Within ML-r²SCAN, a neutral selenium monovacancy in PbCuNiSe₃ (P2₁2₁2₁, No. 19) (Se-rich) is found to have a formation enthalpy of 1.64 eV.
Within ML-r²SCAN, the (10-10) surface of La3AlVS7 (P63) (from the bulk band edges) is found to have an ionization potential (IP) of 4.66 eV.
amorphous La66Co23Hf11 oxide was studied in ML-r²SCAN+rVV10 (remark: a learned potential made the glass), where its modulus of elasticity equals 85 GPa.
Tantalum-site zirconium in thoreaulite (SnTa₂O₆) was studied in ML-HSE (remark: further charges may be stable), where its ε(+/0) − E_v equals 0.28 eV.
Within ML-r²SCAN+rVV10, Nb3Te5 (C2/m) is found to have a plasma frequency ω_p of 1.59 eV.
monoclinic TaON(100)/ZrO₂(001) (Pbca), fit 3 was studied in ML-r²SCAN+rVV10 with HSE06 band edges, where its VBM of TaON relative to ZrO₂ equals 1.46 eV.
Ti₂Al₉Co₆ (Pmma, No. 51) was studied in ML-GGA-PBEsol, where its predicted energy gap equals 0.00 eV.
Within ML-r²SCAN, a neutral In vacancy in Sc4Pd3In (R-3m) (In-rich) is found to have a formation enthalpy of 1.67 eV.
Within ML-r²SCAN+rVV10, a-TiAlGeOx (Ti:Al:Ge = 71:15:14) (remark: a learned potential made the glass) is found to have a formation energy of -3.05 eV/atom.
SnS monolayer on a 1T-TaS₂ electrode was studied in ML-r²SCAN+rVV10, where its unrelaxed work of separation W_sep equals 0.38 J/m².
Within ML-r²SCAN, the (20-21) surface of CeNbB4 (P6/mmm) is found to have an E_surf of 2.43 J/m².
Within ML-r²SCAN+rVV10 with HSE06 band edges, MoSSe monolayer (Se side down) on an Au(111) electrode (remark: this method failed a lab check) is found to have a Schottky barrier height for electrons of 0.92 eV.
Within ML-HSE06 with spin–orbit coupling, the In₀.₀₆₂₅Al₀.₅Ga₀.₄₃₇₅N–InₓAl₁₋ₓN (x = 0.1875) heterointerface on ZnO(101̄0) (remark: this method failed a lab check) is found to have a CBM of In₀.₁₈₇₅Al₀.₈₁₂₅N relative to In₀.₀₆₂₅Al₀.₅Ga₀.₄₃₇₅N of -0.04 eV.
A native calcium interstitial in CaMg₂BiAs (P3m1, No. 156) was studied in ML-HSE (remark: further charges may be stable), where its ε(+/0) − E_v equals 1.23 eV.
Within ML-r²SCAN with HSE06's shift, amorphous bismuth tantalum oxide (Ta/(Bi+Ta) = 0.21) (remark: a learned potential made the glass; this method failed a lab check) is found to have a predicted Tauc-plot optical bandgap of 3.40 eV.
Within ML-r²SCAN, Rb₂AmTe₃O₁₂ (P1̄, No. 2) is found to have an effective mass of holes of 12.4 m0.